Approximate values from a learned model for possibly hypothetical materials (not simulated directly).

In2CuAgPd10Au6 in C2/m
functional: ML-r2SCAN
ω<sub>p</sub>: 5.17 eV

CoSn3 in P42/mnm
functional: ML-r2SCAN
ω<sub>p</sub>: 3.13 eV

Hf2OsAu in P4/mmm
functional: ML-r2SCAN
ω<sub>p</sub>: 5.04 eV

Sc2Pd2Ga3Si in Cm
functional: ML-r2SCAN
ω<sub>p</sub>: 3.53 eV

orthorhombic C<sub>4</sub>Ho<sub>3</sub>Ru in Immm, #71
functional: ML-r2SCAN
ω<sub>p</sub>: 2.94 eV

orthorhombic BNbNi in Amm2, #38
functional: ML-r2SCAN
ω<sub>p</sub>: 2.92 eV

orthorhombic AsBa<sub>2</sub>BiTi<sub>2</sub> in Cmmm, #65
functional: ML-r2SCAN
ω<sub>p</sub>: 1.53 eV

Ca2Pt2In3 in P-3
functional: ML-r²SCAN, from the Fermi surface
average unscreened plasma frequency: 4.01 eV

K2U2PdSe6 in C2/m
functional: ML-r²SCAN+rVV10
ω<sub>p</sub>: 0.65 eV

tetragonal MgRu<sub>2</sub>Zr<sub>3</sub> in P4/mmm, #123
functional: ML-r2SCAN
ω<sub>p</sub>: 2.49 eV

Ca2Al21Ga22Si14Ir7 in P-62m
functional: ML-r2SCAN
ω<sub>p</sub>: 2.90 eV

monoclinic CuMg<sub>3</sub>Sc<sub>3</sub> in C2/m, #12
functional: ML-r2SCAN
ω<sub>p</sub>: 2.77 eV